Estimates from a network trained on simulations for possibly hypothetical materials.

With ML-HSE06 with spin-orbit coupling where it matters, over all directions, we obtain for MgGa<sub>2</sub>Si<sub>6</sub>Se<sub>2</sub> (R-3m) (carriers: electrons) an effective mass of electrons of 0.4 m_0.

With ML-DFT (PBEsol), we obtain for Zr<sub>3</sub>Sn<sub>2</sub>B<sub>4</sub> (P-3m1) an electrical resistivity at 300 K of 18 μΩ·cm.